Surrogate-model predictions:

* C18H19SeO (P-1): ML-r2SCAN+rVV10 effective mass of electrons 5 m_e
* orthorhombic Y3AsSe6 (Cmc2_1): ML-r2SCAN+rVV10 effective mass of electrons 0.8 m_e
* Hg12H15Br2NO2Se (Cc): ML-r2SCAN+rVV10 effective mass of electrons 0.3 m_e
* Cd2SiTe2Se2 (P21/m): ML-r2SCAN+rVV10 effective mass of electrons 0.26 m_e